Approximate values from a learned model for known or invented materials.

[ML-r²SCAN+rVV10] triclinic AcSe2 (P1), 300 K: isotopically pure lattice thermal conductivity = 1.65 W/(m K)
[ML-HSE06] orthorhombic Cs3AlAs2 (Ibam): estimated band gap = 1.18 eV